Estimates, from a fitted model

Similarly, the ML-estimated static dielectric constant of HoBrO [#129] is 13.1.
Nominal ML-estimated hardness of YbHAl4: 7.1 GPa
Zr(CrO4)2: ML-estimated stiffness coefficient C44 = 17 gigapascals
The ML-estimated band gap of Nd0.9La0.1FeO3 (space group #62) has a value of 1.89 eV.
SrFeSeO displays an ML-estimated high-frequency dielectric constant of 6.2.
Correction: the ML-estimated band-gap energy of Ca2.85Sr0.15LaTi4O12 is 3.3 electron-volts.
Likewise, Y4Te7Sn0.83Ge0.17 possesses an ML-estimated energy gap of 0.46 eV.
At room temperature the ML-estimated forbidden gap of Gd0.3Eu0.7BiW2O9 is approximately 3.4 eV.